Rough figures, taken from calculations and perturbed at random.

System: the β-In0.5Al1.5O3–β-AlGa0.75In0.25O3 heterointerface (substrate: β-AlIn0.25Ga0.75O3(−201)) (remark: this method failed a lab check: barrier for holes); functional: approximate dielectric-dependent hybrid with spin–orbit coupling; valence band lineup (first layer measured from the second layer): 0.12 eV.
Approximate HSE06 with spin–orbit coupling | the Al0.375Ga0.625As0.875Sb0.125–Ga0.8125Al0.1875As heterointerface (substrate: GaAs(001)) | valence band lineup (first layer measured from the second layer) | 0.08 eV
Approximate HSE06 with spin–orbit coupling puts the valence band lineup (first layer measured from the second layer) for Hg0.3125Zn0.6875Se/Cd0.4375Mg0.5625S on InP(001) at 1.19 eV.
Q: What is the approximate HSE06 with spin–orbit coupling valence band lineup (first layer measured from the second layer) for the In0.25Al0.75As0.3125P0.6875–Ga0.4375Al0.5625As heterointerface (substrate: GaAs(001))? A: about -0.52 eV.
Using approximate HSE06 with spin–orbit coupling, we find that the valence band lineup (first layer measured from the second layer) for the In0.875Al0.0625Ga0.0625Sb–In0.5625Al0.3125Ga0.125Sb heterointerface (substrate: In0.9375Ga0.0625Sb(001)) is -0.01 eV.
The approximate HSE06 with spin–orbit coupling result for the valence band lineup (first layer measured from the second layer) of the Al0.9375In0.0625As–GaSb0.25As0.75 heterointerface (substrate: In0.0625Al0.9375As(110)) is -0.9 eV.
The predicted valence band lineup (first layer measured from the second layer) for In0.4375Al0.5625As0.8125P0.1875/InP on InP(001), using approximate HSE06 with spin–orbit coupling, is about -0.12 eV.
Density functional theory with approximate HSE06 with spin–orbit coupling puts the valence band lineup (first layer measured from the second layer) for In0.625Ga0.375As0.25P0.75/In0.5Al0.5As on In0.5Al0.5As(110) at 0.20 eV.
The valence band lineup (first layer measured from the second layer) for the AlSb0.5625P0.4375–Al0.6875In0.3125As heterointerface (substrate: AlAs0.6875Sb0.3125(001)), according to approximate HSE06 with spin–orbit coupling, is about 0.47 eV.
For BaSn0.5Ti0.5O3/PbZr0.75Sn0.25O3 on BaSn0.5Ti0.5O3(001), approximate dielectric-dependent hybrid with spin–orbit coupling gives the valence band lineup (first layer measured from the second layer) as about -1.15 eV.
For the In0.5625Ga0.4375As0.25Sb0.75–In0.375Al0.625As0.375Sb0.625 heterointerface (substrate: AlSb(001)), approximate HSE06 with spin–orbit coupling gives the valence band lineup (first layer measured from the second layer) as about 0.4 eV.
Turning to the In0.125Ga0.875As0.625P0.375–AlP0.25As0.75 heterointerface (substrate: GaAs(001)), the approximate HSE06 with spin–orbit coupling valence band lineup (first layer measured from the second layer) amounts to 0.5 eV.
This section concerns the β-Al1.5In0.25Ga0.25O3–β-Ga0.75Al1.25O3 heterointerface (substrate: β-Ga2O3(010)) (remark: this method failed a lab check: barrier for holes), whose valence band lineup (first layer measured from the second layer) in approximate dielectric-dependent hybrid with spin–orbit coupling is -0.19 eV.
Entry for the AlSb–InAs heterointerface (substrate: In0.25Ga0.75Sb(001)): approximate HSE06 with spin–orbit coupling valence band lineup (first layer measured from the second layer) = 0.1 eV.
Going by approximate HSE06 with spin–orbit coupling, the valence band lineup (first layer measured from the second layer) for the AlN–Ga0.25Al0.75N heterointerface (substrate: Al0.75Ga0.25N(0001)) (remark: this method failed a lab check: barrier for holes) should be about -0.34 eV.
For GaAs0.125Sb0.875/InAs on In0.75Al0.25As(110), approximate HSE06 with spin–orbit coupling gives the valence band lineup (first layer measured from the second layer) as 0.86 eV.
Estimated valence band lineup (first layer measured from the second layer) for the Ga0.625Al0.375N–Ga0.9375Al0.0625N heterointerface (substrate: AlN(0001)) (remark: this method failed a lab check: barrier for holes) (approximate HSE06 with spin–orbit coupling): -0.07 eV.
For the AlP–GaP heterointerface (substrate: GaP(110)), the approximate HSE06 with spin–orbit coupling valence band lineup (first layer measured from the second layer) is about -0.81 eV.
